Estimated by a model fitted to DFT

Compound & Space group & Case & Theory & Remark & Result \\
\hline
α-Al2O3 & R-3c & Hf on Al's site next to interstitial Li & ML-HSE06 & - & binding energy (positive if they attract) (Hf_Al(0) + Li_i(+1) → Hf_Al–Li_i(+1)) 0.35 eV \\
CdTe & - & substitutional La on the Cd site next to a Cl interstitial defect & surrogate HSE06 & - & binding energy (positive if they attract) (Fermi level at the valence band's top) -0.01 eV \\
quartz (SiO$_{2}$) & P3$_{2}$21 & substitutional Li on the Si site next to substitutional Sn on the Si site & ML-estimated HSE06 & shallow levels aren't counted & transition level above valence band (-2/-3) 4.32 eV \\
2H-WSe$_{2}$ & - & substitutional Zn on the W site next to a vacancy on the Se sublattice & ML-predicted HSE06 & shallow levels aren't counted & transition level below conduction band (-2/-3) 0.07 eV \\
bixbyite In$_{2}$O$_{3}$ & - & substitutional Be on the In site next to a Cu interstitial defect & surrogate HSE06 & - & binding energy (positive if they attract) (Be_In(-1) + Cu_i(+2) → Be_In–Cu_i(+1)) 1.92 eV \\
monoclinic HfO$_{2}$ & - & substitutional S on the O site next to substitutional Y on the Hf site & estimated HSE06 & shallow levels aren't counted & transition level above valence band (+1/-1) 2.29 eV \\
cuprite (Cu$_{2}$O) & - & substitutional F on the O site next to substitutional Zn on the Cu site & ML-estimated HSE06 & - & binding energy (positive if they attract) (F_O(-1) + Zn_Cu(+1) → F_O–Zn_Cu(0)) 1.05 eV \\
hexagonal La$_{2}$O$_{3}$ & P-3m1 & substitutional Ge on the La site next to substitutional W on the La site & ML-predicted HSE06 & shallow levels aren't counted & transition level above valence band (0/-2) 4.25 eV \\
AlN & - & substitutional As on the N site next to substitutional Be on the Al site & ML-estimated HSE06 & shallow levels aren't counted & transition level above valence band (+2/+1) 0.98 eV \\
Si2N2O & Cmc21 & Fe on Si's site next to Mg on Si's site & ML-HSE06 & shallow levels aren't counted & transition level above valence band (-3/-4) 5.6 eV \\
zircon-type HfSiO$_{4}$ & - & substitutional P on the Si site next to substitutional Ta on the Si site & estimated HSE06 & shallow levels aren't counted & transition level above valence band (+2/0) 5.01 eV \\
HfZrO4 & Pc & Be on Zr's site next to interstitial Co, an ordered alloy & estimated HSE06 & shallow levels aren't counted & transition level above valence band (-1/-2) 4.61 eV \\
zinc blende ZnS & - & migration of the vanadium interstitial, q=+1 & ML-predicted HSE06 & - & migration barrier 0.98 eV \\
monoclinic ZrO2 & P21/c & N on O's site next to interstitial Co & ML-estimated HSE06 & shallow levels aren't counted & transition level above valence band (+4/+2) 1.25 eV \\
ZnO & - & substitutional C on the Zn site next to substitutional N on the O site & ML-predicted HSE06 & - & binding energy (positive if they attract) (C_Zn(+2) + N_O(-1) → C_Zn–N_O(+1)) 2.56 eV \\
rhombohedral LaAlO$_{3}$ & - & migration of the Re interstitial, q=+3 & ML-predicted r2SCAN & - & migration barrier 2.18 eV \\